Values estimated by a neural network for materials that may not exist

Task: estimate the ML-r²SCAN+rVV10 result for a (041)-oriented Ca5 In2 P6 surface (No. 55).
Answer: predicted energy gap at the surface 0.09 eV

Q: What does ML-r²SCAN give for Hf4 Pt5 Zn1 (No. 123)?
A: The absorptive part of the interband relative permittivity at 0.75 eV is 39.4.